Estimated by a model fitted to DFT

Calculations on Sc substituting for Hf paired with Te on the O site in polar orthorhombic HfO2 with estimated HSE06 yield a binding energy (positive if they attract) (Sc_Hf(-1) + Te_O(+2) → Sc_Hf–Te_O(+1)) of 1.01 eV.

Calculations on the N vacancy beside a Cl atom occupying a N site in wurtzite GaN with ML-HSE06 yield a charge-conserving binding energy for Cl_N(0) + v_N(0) → Cl_N–v_N(0) of 1.27 eV.